Approximate values: calculated results with some random noise added.

Estimated migration energy (Em) for three-dimensional transport for diffusion of interstitial tin in corundum Al2O3 (+4 charge state) (remark: 1 of the search's elastic bands or relaxations gave no result, which could hide a lower path; In r2SCAN a form with the displaced host atom further from the guest, or the host further rearranged, lies up to 0.4 eV below the lowest compact form) (approximate HSE): 4.06 eV.
The approximate HSE functional places the migration energy (Em) for three-dimensional transport for diffusion of interstitial boron in bixbyite O3Y2 (+3 charge state) at about 1.83 eV.
At the approximate HSE level, the migration energy (Em) for three-dimensional transport for Au migration by the interstitial mechanism in ZnS (F-43m, zinc-blende, charge +1) is 0.50 eV.
[approximate r²SCAN] The migration energy (Em) for three-dimensional transport for diffusion of interstitial titanium in zinc-blende AsB (+1 charge state, unpaired electrons: 3) (remark: If the spin changes on the way, to 1 unpaired electrons, the barrier in r2SCAN could be as low as 2.75 eV; If the spin changes on the way, to 1 unpaired electrons, the barrier in HSE06 could be as low as 2.76 eV) is 3.5 eV.
Note on diffusion of interstitial helium in zinc-blende BN (neutral): migration energy (Em) for three-dimensional transport with approximate r²SCAN is 2.79 eV.
For sulfur-vacancy-assisted migration of sulfur-site nitrogen in zinc-blende SZn (+1 charge state), the migration energy (Em) for three-dimensional transport at the approximate HSE level of theory is 3.2 eV.
